Surrogate-model predictions

compound & functional & interfacial work of separation [J/m²] \\
\hline
Nb5Si3 (101) [I4/mcm] on a B13C2 (01-12) [R-3m] substrate & ML-predicted r²SCAN+rVV10 & 4.8 \\
NiB (010) [Cmcm] on a Th (111) [Fm-3m] substrate & ML-predicted r²SCAN+rVV10 & 3.5 \\